Rough figures, taken from calculations and perturbed at random.

Question: For InOBr on ZnPS3 (remark: this method failed a lab check: barrier for holes), what is the valence band step from InOBr to ZnPS3 in approximate r2SCAN+rVV10 with HSE06 band edges? Answer: 0.69 eV.
The approximate r²SCAN result for the barrier to long-range migration in three dimensions of vacancy-assisted diffusion of substitutional Re on Ti sites in TiN (Fm-3m, rock-salt) is about 3.80 eV.
Using approximate r²SCAN, we find that the charge-state transition level (4+/3+) referenced to the VBM for a defect pair of Ti on the Al site and C on the O site in sapphire (Al2O3) (remark: C_O–Ti_Al(+4) may not be converged) is 0.40 eV.
As for a defect pair of an As monovacancy and C on the As site in zinc-blende GaAs, the metastable charge-state transition level (0/1-) referenced to the VBM with approximate HSE comes out at 1.0 eV.
We report the approximate r2SCAN+rVV10 with HSE06 band edges valence band step from In6S7 to LaCuOSe for In6S7(001) covered by LaCuOSe(100) as about 0.39 eV.
The predicted charge-state transition level (1+/0) referenced to the VBM for a defect pair of Zn on the In site and Ge on the In site in cubic In2O3, using approximate r²SCAN, is about 0.2 eV.
Checked the approximate r²SCAN charge-state transition level (0/1-) referenced to the VBM for a defect pair of Cl on the Se site and Cl on the Se site in 2H-WSe2 and got about 0.8 eV.
For the valence band step from β-Al0.25In0.25Ga1.5O3 to β-Ga2O3 of β-Ga2O3/β-Al0.25In0.25Ga1.5O3 on β-Ga2O3(001) (remark: this method failed a lab check: barrier for holes), approximate dielectric-dependent hybrid + spin-orbit coupling yields 0.23 eV.
With approximate HSE, the pair binding energy (neutral defects, energy cost of separating the pair) for a vacancy of Mo next to interstitial H in 2H-MoS2 (P63/mmc) is 1.9 eV.
We report the approximate HSE charge-state transition level (0/2-) under the CBM for Si on Al's site next to Si on Al's site in theta-Al2O3 (C2/m) as about 0.0 eV.
